At the ML-r2SCAN meta-GGA level, NiTc on amorphous Al2O3 (remark: a learned potential made the glass) shows a unrelaxed work of separation of 1.7 J/m². According to ML-r2SCAN meta-GGA, crystalline V₃MnC₄/amorphous HfO₂ (remark: a learned potential made the glass) has a unrelaxed work of separation of 1.2 J/m². At the ML-r2SCAN meta-GGA level, InAg on amorphous ZrO2 (remark: a learned potential made the glass) shows a unrelaxed work of separation of 0.4 J/m². At the ML-r2SCAN meta-GGA level, Pt₃Tc/amorphous HfO₂ (remark: a learned potential made the glass) shows a unrelaxed work of separation of 1.9 J/m².